A fitted model's guesses for known or invented materials:

amorphous Ge15Te12Se73 was studied in ML-r2SCAN+rVV10 (remark: a learned potential made the glass), where its E equals 13.7 GPa.
amorphous Hf38Al31Te31 was studied in ML-r2SCAN+rVV10 (remark: a learned potential made the glass), where its E equals 72 GPa.
Within ML-r2SCAN+rVV10, amorphous Ti50S32Al18 oxide (remark: a learned potential made the glass) is found to have an E of 76 GPa.
Within ML-r2SCAN+rVV10, amorphous B50Hf45H5 at 2.360 g/cm³ (remark: a learned potential made the glass) is found to have an E of 216 GPa.
Within ML-r2SCAN+rVV10, amorphous Ge63H37 (mass density 2.238 g cm⁻³) (remark: a learned potential made the glass) is found to have an E of 88 GPa.
Within ML-r2SCAN+rVV10, amorphous (ZrO2)0.518(Ta2O5)0.176(HfO2)0.306 (remark: a learned potential made the glass) is found to have an E of 127 GPa.
amorphous Ge21Te12Se67 was studied in ML-r2SCAN+rVV10 (remark: a learned potential made the glass), where its E equals 14.0 GPa.
Within ML-r2SCAN+rVV10, amorphous Y45Zr36Al19 oxide (remark: a learned potential made the glass) is found to have an E of 128 GPa.
Within ML-r²SCAN, amorphous Zr68N32 (remark: a learned potential made the glass; the modulus is about 15% above a fully relaxed glass's) is found to have an E of 147 GPa.
amorphous (TiO2)0.81(Al2O3)0.19 was studied in ML-r2SCAN+rVV10 (remark: a learned potential made the glass), where its E equals 136 GPa.
Within ML-r2SCAN+rVV10, amorphous Zr35Si34Te31 (remark: a learned potential made the glass) is found to have an E of 57 GPa.
amorphous Ag39Te47S14 was studied in ML-r2SCAN+rVV10 (remark: a learned potential made the glass), where its E equals 32.9 GPa.
amorphous Hf76Si15B9 oxide was studied in ML-r2SCAN+rVV10 (remark: a learned potential made the glass), where its E equals 127 GPa.
Within ML-r2SCAN+rVV10, amorphous (Al2O3)0.745(P2O5)0.142(GeO2)0.113 (remark: a learned potential made the glass) is found to have an E of 130 GPa.
amorphous Fe7Sb93 (mass density 2.341 g cm⁻³) was studied in ML-r2SCAN+rVV10 (remark: a learned potential made the glass), where its E equals 44.1 GPa.
amorphous Te61Hf39 oxide was studied in ML-r2SCAN+rVV10 (remark: a learned potential made the glass), where its E equals 63 GPa.
amorphous Ni75Al25 (at.%) was studied in ML-r²SCAN (remark: a learned potential made the glass; the modulus is about 15% above a fully relaxed glass's), where its E equals 125 GPa.
amorphous Si70Sr18Co12 oxide was studied in ML-r2SCAN+rVV10 (remark: a learned potential made the glass), where its E equals 63 GPa.
Within ML-r2SCAN+rVV10, amorphous Nb69Ge7Sb19S5 (remark: a learned potential made the glass) is found to have an E of 126 GPa.
Within ML-r2SCAN+rVV10, amorphous Zn54Ga20Sb13In13 oxide (remark: a learned potential made the glass) is found to have an E of 102 GPa.
amorphous Ge47Te16Se37 was studied in ML-r2SCAN+rVV10 (remark: a learned potential made the glass), where its E equals 27.4 GPa.
Within ML-r²SCAN, amorphous Fe59Mg15P26 (remark: a learned potential made the glass; the modulus is about 15% above a fully relaxed glass's) is found to have an E of 125 GPa.
Within ML-r²SCAN, amorphous Ca74Ti20Al6 (remark: a learned potential made the glass; the modulus is about 15% above a fully relaxed glass's) is found to have an E of 20.7 GPa.
Within ML-r2SCAN+rVV10, amorphous Hf0.78Al0.22O1.519N0.247 (remark: a learned potential made the glass) is found to have an E of 159 GPa.
Within ML-r2SCAN+rVV10, amorphous Si91Cu9 at 2.263 g/cm³ (remark: a learned potential made the glass) is found to have an E of 112 GPa.
Within ML-r2SCAN+rVV10, amorphous Ge15Sn10Te75 (remark: a learned potential made the glass) is found to have an E of 21.6 GPa.
Within ML-r2SCAN+rVV10, amorphous (SnO2)0.53(In2O3)0.205(WO3)0.265 (remark: a learned potential made the glass) is found to have an E of 98 GPa.
Within ML-r2SCAN+rVV10, amorphous Zn69Sb31 oxide (remark: a learned potential made the glass) is found to have an E of 94 GPa.
amorphous (ZnO)0.844(Ga2O3)0.116(In2O3)0.04 was studied in ML-r2SCAN+rVV10 (remark: a learned potential made the glass), where its E equals 93 GPa.
amorphous Si80Ca20 oxynitride with 58% N was studied in ML-r2SCAN+rVV10 (remark: a learned potential made the glass), where its E equals 143 GPa.
amorphous Ge17Sb19Se64 was studied in ML-r2SCAN+rVV10 (remark: a learned potential made the glass), where its E equals 16.4 GPa.
amorphous Al0.56Lu0.33Si0.11O0.86N0.463 was studied in ML-r2SCAN+rVV10 (remark: a learned potential made the glass), where its E equals 148 GPa.